P63mc AlN(0001)B on P-3m1 CaMg2N2(0001), fit 2 / ML-r2SCAN+rVV10 with HSE06 band edges / valence band offset E_v(AlN) − E_v(CaMg2N2) -1.93 eV
In3SbS6(101) surface [P21/m] / ML-r2SCAN meta-GGA / valence band maximum below the vacuum level 5.81 eV
Na2W2O7 [P-1] / ML-r2SCAN meta-GGA / electron band mass 5.8 mₑ
AlMg electrode on amorphous Al2O3, with 4.5 interfacial O atoms per nm² / ML-r2SCAN meta-GGA (remark: a learned potential made the glass; this method failed a lab check) / EWF 3.28 eV
BaF2 [Fm-3m], Cl-for-F substitution (Cl_F) / ML-HSE06 hybrid DFT (remark: further charges may be stable) / (0/−) charge transition level above the VBM 8.14 eV
1L WSe2–amorphous Nb0.7Si0.3O2.35 interface / ML-r2SCAN with hybrid band edges (remark: a learned potential made the glass; this method failed a lab check) / conduction band offset (barrier for electrons) -0.34 eV
Sr2Ca2Bi2O [I4/mmm], interstitial O, in the growth that favours it most / ML-r2SCAN with HSE06 band edges (remark: further charges may be stable) / defect formation energy E^f for a mid-gap Fermi level 1.60 eV
WRh2 [Cmmm] / ML-r2SCAN meta-GGA / compression modulus 310 GPa
1L SnSe supported on Ag(100) / ML-r2SCAN+rVV10 with HSE06 band edges (remark: this method failed a lab check) / electron barrier height 0.58 eV
face-centered cubic Pd(110) on orthorhombic MoO3(100) / ML-r2SCAN+rVV10 (remark: this method failed a lab check) / work of separation per unit area 1.01 J m⁻²
Na6Y4Si3WN12 [P-1] / ML-r2SCAN meta-GGA / heat of formation -1.18 eV per atom
Ni3Ti9O20 [Cm] / ML-DFT (PBEsol) / compression modulus 180 GPa